These calculated values have been blurred a little, so none is exact

According to approximate HSE06, the Mg$_{Hf}$–Mg$_{Hf}$ center in baddeleyite-type HfO$_{2}$ (remark: Mg_Hf–Mg_Hf(-4) may not be converged) has a complex binding energy for Mg$_{Hf}$′′ + Mg$_{Hf}$′′ ⇌ (Mg$_{Hf}$-Mg$_{Hf}$)′′′′ (energy released on pairing) of -0.42 eV.